orthorhombic MgSiN2 in Pna21, C_N defect, in the growth environment that most promotes this defect | ML-r2SCAN with HSE06 band edges (remark: further charges may be stable) | formation energy with Fermi level at valence band top (charge +1): 1.07 eV
rhombohedral Mg5Al8Si3MoO26 in R-3, Al_Mg defect, in the growth environment that most promotes this defect | ML-r2SCAN with HSE06 band edges (remark: further charges may be stable) | formation energy with Fermi level at valence band top (charge +1): -2.91 eV